Estimates, from a fitted model

One useful number: CdSb2Te4 has an ML-estimated room-temperature thermal conductivity of 0.0050 W/(cm K).
# room-temperature ML-estimated total thermal conductivity for CoO5Zr2
value = '8.6 W/(m K)'
Zn0.9Fe0.1PdF6 (R-3)    ML-estimated thermal conductivity    1.11 W/m·K
Keep in mind that the ML-estimated thermal conductivity of Ag2Br3Cs is 0.20 W m⁻¹ K⁻¹.